Approximate values from a learned model for materials that may not exist (not first-principles results).

## cubic potassium tantalate (100) covered by cubic scandium oxide (100)
ML-r²SCAN+rVV10 with HSE06 band edges results
valence offset (film less substrate): -0.16 eV

## a-SiO₂/(Lu,Y)Ox/a-HfO₂ (Lu:Y = 50:50 in the interlayer)
ML-r²SCAN results
remark: a learned potential made the glass; this method failed a lab check; the HfO2 is largely crystalline
threshold shift: -0.312 V